Machine-learning estimates:

a-La–Zr–Si–O (21.4 at.% La, 10 at.% Zr, 5.5 at.% Si and 63.1 at.% O) | ML-r2SCAN+rVV10 (remark: a learned potential made the glass) | energy of formation -3.65 eV/atom
a-La–Zr–O–N (33.1 at.% La, 6.3 at.% Zr, 57.6 at.% O and 3 at.% N) | ML-r2SCAN+rVV10 (remark: a learned potential made the glass) | energy of formation -3.57 eV/atom
a-Ti–Bi–W–O (22.6 at.% Ti, 8.1 at.% Bi, 3 at.% W and 66.3 at.% O) | ML-r2SCAN+rVV10 (remark: a learned potential made the glass) | energy of formation -2.80 eV/atom
a-Ti–Zn–Al–O (27.6 at.% Ti, 4.2 at.% Zn, 3.5 at.% Al and 64.7 at.% O) | ML-r2SCAN+rVV10 (remark: a learned potential made the glass) | energy of formation -3.15 eV/atom
a-Ti–La–Hf–O (12.4 at.% Ti, 12 at.% La, 11 at.% Hf and 64.7 at.% O) | ML-r2SCAN+rVV10 (remark: a learned potential made the glass) | energy of formation -3.65 eV/atom
a-Hf–Ta–Ti–O (13.9 at.% Hf, 10.1 at.% Ta, 7.6 at.% Ti and 68.4 at.% O) | ML-r2SCAN+rVV10 (remark: a learned potential made the glass) | energy of formation -3.39 eV/atom
amorphous Hf61Si18Al11Mg10 oxide | ML-r2SCAN+rVV10 (remark: a learned potential made the glass) | energy of formation -3.47 eV/atom
amorphous TiAlP alloy (atomic ratio Ti:Al:P = 77:11:12) | ML-r²SCAN (remark: a learned potential made the glass) | energy of formation -0.35 eV/atom
amorphous Ni52Al40Mo8 | ML-r²SCAN (remark: a learned potential made the glass) | energy of formation -0.34 eV/atom
amorphous NbP alloy (atomic ratio Nb:P = 96:4) | ML-r²SCAN (remark: a learned potential made the glass) | energy of formation 0.07 eV/atom
amorphous Zr47Ta27Ge15Te11 oxide | ML-r2SCAN+rVV10 (remark: a learned potential made the glass) | energy of formation -2.93 eV/atom
a-Si–Al–O–N (38 at.% Si, 2.9 at.% Al, 17.2 at.% O and 42 at.% N) | ML-r2SCAN+rVV10 (remark: a learned potential made the glass) | energy of formation -1.55 eV/atom
a-Ta–Hf–La–P–O (13.8 at.% Ta, 8.8 at.% Hf, 5.3 at.% La, 3.4 at.% P and 68.7 at.% O) | ML-r2SCAN+rVV10 (remark: a learned potential made the glass) | energy of formation -3.29 eV/atom
a-Zn–Ge–Al–O (29.3 at.% Zn, 10.5 at.% Ge, 3.9 at.% Al and 56.2 at.% O) | ML-r2SCAN+rVV10 (remark: a learned potential made the glass) | energy of formation -1.79 eV/atom
a-Si–Sc–O–N (31.7 at.% Si, 7 at.% Sc, 36.2 at.% O and 25.1 at.% N) | ML-r2SCAN+rVV10 (remark: a learned potential made the glass) | energy of formation -2.25 eV/atom
a-P–Al–O (27.1 at.% P, 2 at.% Al and 70.8 at.% O) | ML-r2SCAN+rVV10 (remark: a learned potential made the glass) | energy of formation -2.29 eV/atom
a-Nb–Y–O–N (31.45 at.% Nb, 0.97 at.% Y, 42.57 at.% O and 25 at.% N) | ML-r2SCAN+rVV10 (remark: a learned potential made the glass) | energy of formation -2.22 eV/atom
a-InLuSe (atomic ratio In:Lu:Se = 36:31:33) | ML-r2SCAN+rVV10 (remark: a learned potential made the glass) | energy of formation -0.89 eV/atom
a-Zn–Sn–Al–O (30 at.% Zn, 9.3 at.% Sn, 4.9 at.% Al and 55.8 at.% O) | ML-r2SCAN+rVV10 (remark: a learned potential made the glass) | energy of formation -1.81 eV/atom
a-InGeSbS (atomic ratio In:Ge:Sb:S = 5:26:56:13) | ML-r2SCAN+rVV10 (remark: a learned potential made the glass) | energy of formation 0.05 eV/atom
a-InGeSbSe (atomic ratio In:Ge:Sb:Se = 14:26:14:46) | ML-r2SCAN+rVV10 (remark: a learned potential made the glass) | energy of formation -0.20 eV/atom
a-Zn–Y–Ta–O (26.8 at.% Zn, 11.3 at.% Y, 5.2 at.% Ta and 56.7 at.% O) | ML-r2SCAN+rVV10 (remark: a learned potential made the glass) | energy of formation -2.47 eV/atom
amorphous MoNi alloy (atomic ratio Mo:Ni = 54:46) | ML-r²SCAN (remark: a learned potential made the glass) | energy of formation 0.18 eV/atom
a-InAgSiSe (atomic ratio In:Ag:Si:Se = 25:11:10:54) | ML-r2SCAN+rVV10 (remark: a learned potential made the glass) | energy of formation -0.43 eV/atom